Estimates only: a machine-learned model predicted what each named method would give, and no value below is a calculation or measurement. Some random noise has been added.

For the segregation energy (negative when the best interface site is more stable than a site inside the semiconductor) of a single nitrogen interstitial at the buried interface of C49-TiSi2 (C49)-covered Ge(111) (remark: an idealized interface), estimated r²SCAN yields -3.1 eV.
System: the complex formed by Cl at an interstitial site and P-site F in zinc-blende InP (F-43m); functional: estimated HSE06; complex binding energy (neutral pair from neutral constituents, positive means attraction): 3.7 eV.
For Mg on Ge's site next to interstitial Co in diamond-cubic Ge (Fd-3m), the binding energy for neutral pair from neutral constituents (energy cost of separating the pair) at the estimated HSE06 level of theory is 1.2 eV.
In the case of manganese at an interstitial site placed at the Ca (fcc)-on-Si(100) interface (remark: an idealized interface), the segregation energy (minimum dopant energy over interface sites minus its energy within the semiconductor) from estimated r²SCAN is -1.59 eV.
For the work of separation (relaxed, with the impurity staying on whichever surface gives the lower energy) of the TiN(001)/NaCl(001) junction incorporating a sheet density of 6.5e14 fluorine atoms per cm² (remark: this method failed a lab check: a work of adhesion's change between two substrates), estimated r²SCAN+rVV10 yields 0.6 J m-2.
Using estimated HSE06, we find that the pairing energy for neutral defects (positive means attraction) for an oxygen substitutional paired with a magnesium substitutional (O(Ge)–Mg(Ge)) in α-germanium is 2.8 eV.
